Q: What does ML-HSE06 with spin-orbit coupling give for TeSeO4 (space group P2_1)?
A: The estimated energy gap is 4.1 eV.

Q: What does ML-HSE06+D3 give for bismuth oxychloride (space group P4/nmm)?
A: The estimated energy gap is 3.6 eV.

Task: estimate the ML-DFT-HSE06 result for sodium yttrium borohydride (space group P-1).
Answer: estimated energy gap 7.2 eV

Task: estimate the ML-DFT-HSE06 result for Hg3SeS2 (space group Imm2).
Answer: estimated energy gap 0.0 eV

Task: estimate the ML-DFT-HSE06 result for PbScIO6 (space group P-31c).
Answer: estimated energy gap 3.2 eV

Q: What does ML-DFT-HSE06 give for In3Sn (space group I4_1/amd)?
A: The estimated energy gap is 0.0 eV.

Q: What does ML-DD-r2SCANH with spin-orbit coupling give for RaIn2GeSe6 (space group P1)?
A: The estimated energy gap is 2.8 eV.

Q: What does an ML model of an optimally tuned hybrid with spin-orbit coupling give for LaBiRuO5 (space group P2/m)?
A: The estimated energy gap is 1.7 eV.

Q: What does ML-DFT-HSE06 give for Lu3Zr10SbMo2As3Au8 (space group I4/mmm)?
A: The estimated energy gap is 0.0 eV.

Q: What does ML-DFT-HSE06 give for Na2InVH8 (space group Cmmm)?
A: The estimated energy gap is 2.3 eV.

Q: What does ML-DFT-HSE06 give for SrCr10O15 (space group Cmce)?
A: The estimated energy gap is 0.9 eV.

Task: estimate the ML-DFT-HSE06 result for PrPaO4 (space group I4_1/amd) (remark: 4f levels left out).
Answer: estimated energy gap 4.5 eV

Q: What does ML-DFT-HSE06 give for PtIn2Se4 (space group I4/m)?
A: The estimated energy gap is 1.9 eV.

Task: estimate the ML-DFT-HSE06 result for Re8C3N (space group Pbcn).
Answer: estimated energy gap 0.0 eV

Q: What does ML-DFT-HSE06 give for Ag2ZnSiTeSe3 (space group Cm)?
A: The estimated energy gap is 1.2 eV.

Q: What does ML-DFT-HSE06 give for Sc2Ca2Te5 (space group P-6)?
A: The estimated energy gap is 1.1 eV.